Rough figures, taken from calculations and perturbed at random

[approximate HSE] m-zirconium(IV) oxide, F_i (remark: the host may rearrange around F_i(0); F_i can rearrange into a lower defect): acceptor ionization energy (0/-1) = 1.62 eV
[approximate HSE] 4H-SiC [P63mc], Al on Si's site next to a vacancy of Si (remark: Al_Si–v_Si(0) can rearrange into a lower defect; Al_Si–v_Si(-1) can rearrange into a lower defect; Al_Si–v_Si can rearrange into a lower defect): acceptor ionization energy (0/-1) = 0.19 eV
[approximate HSE] 2H-MoS2 [P63/mmc], O on S's site next to P on S's site: acceptor ionization energy (0/-1) = 0.19 eV
[approximate HSE] alpha-aluminum(III) oxide [R-3c], V_O–F_O center: trap level Et − Ev (+3/+2) = 3.36 eV
[approximate HSE] aluminium nitride, Mg_Al–C_N center (remark: C_N–Mg_Al(+4) can rearrange into a lower defect; C_N–Mg_Al(+4) may not be converged): trap level Et − Ev (+4/0) = 0.94 eV